Neural-network predictions (not simulated directly)

According to ML-r²SCAN, Cu2NiSnS4 (C2) has an AU of 1.1.

According to ML-r2SCAN+rVV10, MgH4C3I2NO4 (No. 143) has an AU of 3.

At the ML-r²SCAN level, Lu3NiGa5 (No. 189) shows an AU of 0.21.

According to ML-r²SCAN, SrAgSi2 (No. 63) has an AU of 0.15.